Calculated results with some random noise added

Q: What does approximate HSE06 give for Cl at a C site next to a F interstitial in 4H-SiC?
A: The fixed-charge binding energy for Cl_C(+3) + F_i(-1) → Cl_C–F_i(+2) is 2.09 eV.

Task: estimate the approximate HSE06 result for the nearest-neighbour pair of Be on the Ga sublattice and Zn occupying one Ga site in monoclinic Ga2O3.
Answer: binding energy (positive if they attract) (Be_Ga(-1) + Zn_Ga(-1) → Be_Ga–Zn_Ga(-2)) -0.15 eV